Surrogate-model predictions

tetragonal CuAu (110)/body-centered tetragonal In (110); surrogate r2SCAN+rVV10; interface separation energy 2.02 J m-2
hexagonal ZrB2 (10-11)/cubic PbSe (100); surrogate r2SCAN+rVV10 (remark: this method failed a lab check: work of separation); interface separation energy 1.58 J m-2
C40 NbGe2 (10-10)/cubic ScF3 (110); surrogate r2SCAN+rVV10 (remark: this method failed a lab check: work of separation); interface separation energy 0.9 J m-2
hexagonal TaS2 (0001)/delafossite PtCoO2 (0001); surrogate r2SCAN+rVV10; interface separation energy 3.32 J m-2
I4mm Pb2ZrTiO6(100) [perovskite (110)] on Pnma LaLuO3(100); surrogate r2SCAN+rVV10; interface separation energy 2.73 J m-2
tetragonal ZrH2 (112)/trigonal La2O3 (0001); surrogate r2SCAN+rVV10 (remark: this method failed a lab check: work of separation); interface separation energy 1.78 J m-2
hexagonal LaZn5 (11-21)/orthorhombic Pd2B (010); surrogate r2SCAN+rVV10; interface separation energy 2.88 J m-2
fcc Rh (100)/cubic Ge (100); surrogate r2SCAN+rVV10 (remark: this method failed a lab check: work of separation); interface separation energy 3.31 J m-2
cubic ScB12 (110)/tetragonal GeO2 (100); surrogate r2SCAN+rVV10 (remark: this method failed a lab check: work of separation); interface separation energy 2.91 J m-2
P63/mmc PtSn(10-10) on P-4m2 AlInP2(001) [zincblende (100)]; surrogate r2SCAN+rVV10 (remark: this method failed a lab check: work of separation); interface separation energy 1.52 J m-2
emplectite BiCuS2 (001)/rhombohedral Ba2BiSbO6 (01-12); surrogate r2SCAN+rVV10; interface separation energy 0.85 J m-2
I4/mcm Co2B(110) on P6/mmm MgB2(0001); surrogate r2SCAN+rVV10; interface separation energy 5.26 J m-2
Im-3m Li(100) on P63/mmc Mg(10-10); surrogate r2SCAN+rVV10; interface separation energy 1.1 J m-2
Fm-3m Cu(111) on P6/mmm BaAg5(10-10); surrogate r2SCAN+rVV10; interface separation energy 2.16 J m-2
fcc Au (111)/monoclinic LuTaO4 (010); surrogate r2SCAN+rVV10 (remark: this method failed a lab check: work of separation); interface separation energy 0.47 J m-2
cubic TiN (100)/hexagonal Ti2GaC (0001); surrogate r2SCAN+rVV10; interface separation energy 3.07 J m-2